Surrogate-model predictions

surrogate r2SCAN+rVV10 run on Al (111) coating on Ti2N (111) (anti-rutile structure) (remark: this method has passed no lab check, and failed one on pairs that react) finished: interface separation energy = 2.43 J m-2
surrogate r2SCAN+rVV10 run on P6_3/mmc ScTe (10-13)/P-3m1 PdTe2 (0001) stack finished: work of separation per unit area = 1.71 J m-2
surrogate r2SCAN+rVV10 run on Pnma CaTiO3(001) on Pnma Bi2S3(100) finished: work of separation per unit area = 0.63 J m-2
surrogate r2SCAN+rVV10 run on P4/mcc NbTe4(100) on C2/m Nb6C5(11-1) finished: work of separation per unit area = 2 J m-2
surrogate r2SCAN+rVV10 run on Fddd RuAl2(111) on C2/m In2Ge2O7(010) finished: work of separation per unit area = 2.85 J m-2
surrogate r2SCAN+rVV10 run on Fd-3m NdPt2 (110)/Pna2_1 CdP2 (100) stack (remark: this method failed a lab check: work of separation) finished: work of separation per unit area = 1.8 J m-2
surrogate r2SCAN+rVV10 run on P3_121 Se (10-10)/Pm-3m K3AuO (110) stack finished: work of separation per unit area = 0.49 J m-2
surrogate r2SCAN+rVV10 run on P-3m1 Ti2O(10-10) on P41212 Ti5Si4(001) finished: work of separation per unit area = 4.42 J m-2
surrogate r2SCAN+rVV10 run on Pd(001) on Nb2C(0001) (anti-CdI2 structure) (remark: this method has passed no lab check, and failed one on pairs that react) finished: interface separation energy = 5.61 J m-2
surrogate r2SCAN+rVV10 run on Cmcm VB (001)/Pnma YCuS2 (001) stack (remark: this method failed a lab check: work of separation) finished: work of separation per unit area = 1.25 J m-2
surrogate r2SCAN+rVV10 run on Fm-3m Rh(100) on I4/mcm Co2B(211) finished: work of separation per unit area = 4.94 J m-2
surrogate r2SCAN+rVV10 run on P2_1/c NdS2 (100)/P-3m1 SrZn2P2 (10-11) stack finished: work of separation per unit area = 0.87 J m-2
surrogate r2SCAN+rVV10 run on Fd-3m SrPd2 (100)/R-3m Ca2PI (10-14) stack (remark: this method failed a lab check: work of separation) finished: work of separation per unit area = 1.15 J m-2
surrogate r2SCAN+rVV10 run on Cmcm TiSi2 (010)/Pm-3m LuPd (110) stack finished: work of separation per unit area = 2.88 J m-2
surrogate r2SCAN+rVV10 run on Fdd2 Sr3As4 (110)/Fm-3m CrN (100) stack finished: work of separation per unit area = 1.04 J m-2
surrogate r2SCAN+rVV10 run on Pd (001) coating on TaN (110) (rock salt structure) (remark: this method has passed no lab check, and failed one on pairs that react) finished: interface separation energy = 4.06 J m-2
surrogate r2SCAN+rVV10 run on Cmcm CrB (111)/I4/mmm WSi2 (001) stack finished: work of separation per unit area = 3.63 J m-2
surrogate r2SCAN+rVV10 run on P6_3/mmc Pt2Si3 (0001)/F-43m GaAs (111)B stack (remark: this method failed a lab check: work of separation) finished: work of separation per unit area = 2.08 J m-2
surrogate r2SCAN+rVV10 run on C2/m NbTe2 (10-1)/Fm-3m Pb (100) stack finished: work of separation per unit area = 0.49 J m-2
surrogate r2SCAN+rVV10 run on P2_1/m MoTe2 (001)/Pmmm KAuO2 (010) stack (remark: this method failed a lab check: work of separation) finished: work of separation per unit area = 0.22 J m-2
surrogate r2SCAN+rVV10 run on R-3m Ti5Al2C3 (0001)/Cmc2_1 Al4CO4 (110) stack (remark: this method failed a lab check: work of separation) finished: work of separation per unit area = 1.84 J m-2
surrogate r2SCAN+rVV10 run on Fm-3m HfN (100)/P-4m2 InGaSb2 (100) [zincblende (110)] stack (remark: this method failed a lab check: work of separation) finished: work of separation per unit area = 1.19 J m-2
surrogate r2SCAN+rVV10 run on Im-3m Nb(110) on I4/mcm Cr5B3(101) finished: work of separation per unit area = 5.47 J m-2
surrogate r2SCAN+rVV10 run on Pnma Cr3C (001)/Fm-3m TaC (100) stack finished: work of separation per unit area = 4.22 J m-2
surrogate r2SCAN+rVV10 run on Fm-3m Pd (111)/Pna2_1 BiInO3 (010) stack (remark: this method failed a lab check: work of separation) finished: work of separation per unit area = 1.69 J m-2
surrogate r2SCAN+rVV10 run on Fm-3m Rh (100)/Fm-3m Li2O (111) stack (remark: this method failed a lab check: work of separation) finished: work of separation per unit area = 1.09 J m-2
surrogate r2SCAN+rVV10 run on Fe (110) coating on Sr2TiO4 (001) (K2NiF4 structure) (remark: this method failed a lab check: a work of adhesion's change between two substrates) finished: interface separation energy = 1.12 J m-2
surrogate r2SCAN+rVV10 run on Fe (110) coating on B-terminated NbB2 (0001) (aluminium diboride structure) (remark: this method has passed no lab check, and failed one on pairs that react) finished: interface separation energy = 4.7 J m-2
surrogate r2SCAN+rVV10 run on Fm-3m Ni (111)/P6_322 Ni3N (11-21) stack finished: work of separation per unit area = 3.91 J m-2
surrogate r2SCAN+rVV10 run on P6_3/mmc Tc (0001)/R-3c GaF3 (01-12) stack (remark: this method failed a lab check: work of separation) finished: work of separation per unit area = 0.79 J m-2
surrogate r2SCAN+rVV10 run on C2/m Sr2Ru3O10 (100)/Fm-3m YH2 (111) stack finished: work of separation per unit area = 3.3 J m-2
surrogate r2SCAN+rVV10 run on I4/m Nb5Se4 (100)/Pcca BiGaO3 (100) stack (remark: this method failed a lab check: work of separation) finished: work of separation per unit area = 0.56 J m-2